Machine-learning estimates, not calculations

rutile (titania), $\mathrm{Ga_{Ti}}$–$\mathrm{Cl_{O}}$ complex by ML-HSE06 (remark: shallow levels aren't counted) -> (0/2+) defect level above the top of the valence band 0.51 eV